Estimated by a model fitted to DFT

We ran ML-estimated HSE06 on a nearest-neighbor pair of a Fe atom occupying a Hf site and Al on the Hf site in polar orthorhombic HfO2 (remark: shallow levels aren't counted) and found that its location of ε(0/-1) above the valence band edge is 1.29 eV.